Surrogate-model predictions

β-Si3N4 [P63/m], Ba on Si's site next to interstitial C by ML-predicted hybrid DFT (HSE06) => binding energy ((Ba_Si-C_i)• formed from Ba_Si× + C_i•, positive means attraction) 2.34 eV
2H-molybdenum disulphide, vacant Mo site neighboring a Mn dopant on a Mo site by estimated hybrid DFT (HSE06) => binding energy (neutral defects, positive means attraction) 0.9 eV
α-quartz germania, H in an interstitial position neighboring a C dopant on an O site by surrogate hybrid DFT (HSE06) => binding energy ((C_O-H_i)• formed from C_O× + H_i•, positive means attraction) 0.66 eV
HZO [Pc], La dopant on a Hf site neighboring a Fe dopant on a Zr site, modeled as an ordered alloy by surrogate hybrid DFT (HSE06) => binding energy ((Fe_Zr-La_Hf)′ formed from Fe_Zr× + La_Hf′, positive means attraction) 0.4 eV
α-aluminum oxide, vanadium in an interstitial position neighboring an Ag dopant on an Al site by estimated hybrid DFT (HSE06) => binding energy ((Ag_Al-vanadium_i)••• formed from Ag_Al× + vanadium_i•••, positive means attraction) 0.91 eV
monoclinic hafnia [P21/c], N in an interstitial position neighboring Cr in an interstitial position by surrogate hybrid DFT (HSE06) => binding energy ((Cr_i-N_i)× formed from Cr_i• + N_i′, positive means attraction) 1.31 eV
wurtzite gallium nitride [P63mc], O in an interstitial position neighboring a Re dopant on a Ga site by surrogate hybrid DFT (HSE06) => binding energy (n-type limit, EF = Ec, positive means attraction) 0.85 eV
monoclinic gallium(III) oxide, S dopant on an O site neighboring a Mo dopant on a Ga site by ML-predicted hybrid DFT (HSE06) => binding energy (n-type limit, EF = Ec, positive means attraction) 0.06 eV
silicon-I, Si interstitial neighboring a substitutional vanadium dopant by surrogate hybrid DFT (HSE06) => binding energy (neutral defects, positive means attraction) 1.78 eV
bixbyite indium(III) oxide [Ia-3], Sn dopant on an In site neighboring a Sc dopant on an In site by ML-hybrid DFT (HSE06) => binding energy (neutral defects, positive means attraction) 0.03 eV
hexagonal La2O3 [P-3m1], Mg on La's site next to Sn on La's site by estimated hybrid DFT (HSE06) => binding energy ((Mg_La-Sn_La)× formed from Mg_La′ + Sn_La•, positive means attraction) 0.35 eV
zinc-blende boron nitride, H in an interstitial position neighboring a Fe dopant on a B site by surrogate hybrid DFT (HSE06) => binding energy (neutral defects, positive means attraction) 2.51 eV
tetragonal rutile tin dioxide, Cr in an interstitial position neighboring a C dopant on an O site by ML-hybrid DFT (HSE06) => binding energy ((C_O-Cr_i)• formed from C_O′ + Cr_i••, positive means attraction) 2.13 eV
diamond-cubic germanium, H in an interstitial position neighboring Cl in an interstitial position by surrogate hybrid DFT (HSE06) => binding energy ((Cl_i-H_i)× formed from Cl_i• + H_i′, positive means attraction) 1.39 eV
2H-tungsten disulfide, O in an interstitial position neighboring a Si dopant on a W site by ML-estimated hybrid DFT (HSE06) => binding energy ((Si_W-O_i)× formed from Si_W× + O_i×, positive means attraction) 0.8 eV
C [Fd-3m], Li on C's site next to interstitial H by estimated hybrid DFT (HSE06) => binding energy (neutral defects, positive means attraction) 4.1 eV